Tb₄Y₆I₁₀Br₁₅Cl₅ (No. 6)
functional: ML-r²SCAN+rVV10
valence-band hole effective mass: 2.4 m₀

Cs₂CdF₄ (No. 65)
functional: ML-DFT (r2SCAN)
valence-band hole effective mass: 3.0 m₀

(NO₂)NbF₆ (No. 65)
functional: ML-r²SCAN+rVV10
valence-band hole effective mass: 10 m₀

CdMgTeSe (No. 9)
functional: ML-r²SCAN+rVV10
valence-band hole effective mass: 0.8 m₀

Li2HgSnTe2S2 (C2)
functional: ML-HSE06 + spin-orbit coupling
valence-band hole effective mass: 0.7 m₀

CaMg₂FeH₈ (No. 164)
functional: ML-DFT (r2SCAN)
valence-band hole effective mass: 6 m₀

CuInP₂Se₆ (No. 163)
functional: ML-r²SCAN+rVV10
valence-band hole effective mass: 2.0 m₀

Sr₃Y₂WO₉ (No. 71)
functional: ML-DFT (r2SCAN)
valence-band hole effective mass: 2.2 m₀

CsNbF6 (R-3)
functional: ML-DFT (r2SCAN)
valence-band hole effective mass: 27 m₀

La₆CoCu₃Pt₂O₁₅ (No. 1)
functional: ML-DFT (r2SCAN)
valence-band hole effective mass: 2.9 m₀

Mn₂Zr₃O₈ (No. 212)
functional: ML-r²SCAN+U
valence-band hole effective mass: 12 m₀

Ba₉Cd₂Sb₂Te₁₀ (No. 61)
functional: ML-r²SCAN+rVV10
valence-band hole effective mass: 1.5 m₀